Estimated by a model fitted to DFT

I4/mmm In(101) on P-3m1 SiTe2(10-10) / estimated r²SCAN+rVV10 / work of separation (WoS): 0.7 J/m²
tetragonal GeO₂(100)/BaHfN₂(001) / estimated r²SCAN+rVV10 / work of separation (WoS): 0.89 J/m²
orthorhombic BaTiO₃(010)/BiI₃(011̄2) / estimated r²SCAN+rVV10 / work of separation (WoS): 0.5 J/m²
Ni₃S₂(101̄1)/CuAl₂(110) / estimated r²SCAN+rVV10 / work of separation (WoS): 1.8 J/m²